Formula, Space group, Theory, Shear modulus G [GPa]
CdP₈N₁₄, "Pnma, #62", ML-r²SCAN, 97
Ga₃CuTePd₈, "P222₁, #17", ML-r²SCAN, 43.4
Sr2PtZn3Ge4, P-4m2, ML-r²SCAN, 29.7
KCd2AlSe2S2, P-1, ML-r2SCAN+rVV10, 11.3
Al₇Hf₂Rb₄N₇F₁₂, "P3, #143", ML-r²SCAN, 37.0
Rh₂Fe₄O₉, "P3̄c1, #165", ML-LDA, 84
SnZn₂Ti₂, "Cmmm, #65", ML-r²SCAN, 64
Pb₂Ca₆NF, "P4/mmm, #123", ML-r2SCAN+rVV10, 44.4
NbPdTe5, Pnma, ML-r2SCAN+rVV10, 16.7
Nd2Rh2Al, Cmce, ML-r²SCAN, 22.3
Ba3Mn2Se7, I4/mmm, ML-r²SCAN, 21.6
ordered Al₂.₅Ga₂.₅Cu₆Ru₄, "P1̄, #2", ML-r²SCAN, 77
Rh₃Sn₆NiDy₂, "P6₃mc, #186", ML-r²SCAN, 51
PbFeLiO₄, "R3, #146", ML-r2SCAN+U, 39.4
Rh₃Fe₂₁Al₂Ta₃, "Cmmm, #65", ML-r²SCAN, 84
Y3ScAl10Ir2, I4/mmm, ML-r2SCAN+rVV10, 72